Neural-network predictions for materials that may not exist (not calculations).

Calculations on GdAu$_3$O$_6$ in P$\bar{3}$m1, #164 with ML-r2SCAN (remark: without LO-TO splitting) yield a highest-frequency Γ mode without LO–TO splitting of 689 cm⁻¹.
Calculations on aluminum-site zinc (Zn$_\text{Al}$) in Ga$_3$AlN$_4$ in P$\bar{4}$3m, #215 (growth conditions giving the lowest defect formation energy) with ML-r²SCAN with HSE06 band edges (remark: further charges may be stable) yield a ΔH$_f$ (E$_F$ = E$_{VBM}$ + E$_g$/2) of 1.37 eV.